Q: What does an ML model of a learned potential give for amorphous La60Si30Y10 oxynitride with 20% N?
A: The density is 5.32 g/cm³.